We used a machine-learned model to estimate what the named method would give for every value below; these are not calculations or measurements. Some random noise has been added.

The surrogate HSE06 complex binding energy (sum of the two neutral formation energies minus that of the neutral pair) for the nearest-neighbour pair of the V_Ge defect and the N_Si substitutional defect in SiGe is about 1.6 eV.
Method: surrogate HSE06; property: pair dissociation energy (energy needed to split the neutral pair into isolated neutral defects); structure: the nearest-neighbour configuration of Br on a host lattice site and Sr occupying one Ge site in Ge; value: 3.4 eV.
At the surrogate HSE06 level, the neutral binding energy (referenced to the two isolated neutral defects, positive if pairing is favoured) for the 1NN complex of Mo at a site normally held by Ge with interstitial Co in germanium is 1.70 eV.
With exchange and correlation described by surrogate HSE06, the defect-pair binding energy (all species neutral, positive for attraction) for the first-neighbour pair formed by a single Ta atom replacing Ge and the Sn_Ge substitutional defect in SiGe is 0.8 eV.
Within the surrogate HSE06 approximation, the neutral complex binding energy for a complex of substitutional vanadium on the Ge site and Nb on the Si sublattice at nearest-neighbour separation in SiGe takes the value 1.5 eV.
For reference, the surrogate HSE06 pair binding energy (neutral charge states, negative if unbound) for substitutional Ba on the Si site in the first coordination shell of an extra B atom between lattice sites in silicon is 3.37 eV.
When the defect in Ge (Fd-3m) made by adding interstitial Pd to the dopant-decorated vacancy N4V is treated with surrogate HSE06, the neutral-interstitial binding energy is about 1.1 eV.
The value we adopt for the surrogate HSE06 pair dissociation energy (energy needed to split the neutral pair into isolated neutral defects) of SiGe with the Cd_Ge substitutional defect sitting right next to an interstitial Au atom is 1.5 eV.
The surrogate HSE06 number for the incremental binding energy (separate cluster and interstitial minus the combined complex, all neutral) of the Co interstitial attached to a complex of one vacancy and one B on adjoining lattice sites in germanium is 3.7 eV.
